Approximate values: calculated results with some random noise added.

For a film of V3B2 on β-Ga2O3(100) (remark: this method failed its lab check), the electron barrier at the approximate r2SCAN with HSE06 band edges level of theory is 0.73 eV.
With exchange and correlation described by approximate r2SCAN with HSE06 band edges, the electron barrier for Be on CdS(10-10) (remark: this method failed a lab check: a barrier's change between two contacts on one III–V crystal; this method failed a lab check: a barrier's change between two nitrides or other such compounds on Si or Ge) is about -0.56 eV.
Within the approximate r2SCAN with HSE06 band edges approximation, the electron barrier for a film of Sc on InGaAs2(110) (remark: this method failed a lab check: a barrier's change between two contacts on one III–V crystal; this method failed a lab check: a barrier's change between two nitrides or other such compounds on Si or Ge) takes the value -0.15 eV.
For a film of YAs on ZnS(001) (remark: this method failed a lab check: a barrier's change between two contacts on one III–V crystal; this method failed a lab check: a barrier's change between two nitrides or other such compounds on Si or Ge), the approximate r2SCAN with HSE06 band edges electron barrier is about 0.7 eV.
With the approximate r2SCAN with HSE06 band edges functional, the electron barrier for a film of Mo2C on InGaP2(001) (remark: this method failed a lab check: a barrier's change between two contacts on one III–V crystal; this method failed a lab check: a barrier's change between two nitrides or other such compounds on Si or Ge) works out to 0.52 eV.
When SrF2(110) with an Al3Sc(111) overlayer is treated with approximate r2SCAN+rVV10 with HSE06 band edges, the electron barrier is about 2.79 eV.
